Estimated by a model fitted to DFT

{"compound": "YH2(111) grown on CrBr3(0001)", "method": "ML-estimated r²SCAN+rVV10", "remark": "this method failed a lab check: work of separation", "work of separation [J/m^2]": 0.61}
{"compound": "TiGa3(001) grown on Er2O2Se(01-11)", "method": "ML-estimated r²SCAN+rVV10", "remark": "this method failed a lab check: work of separation", "work of separation [J/m^2]": 1.33}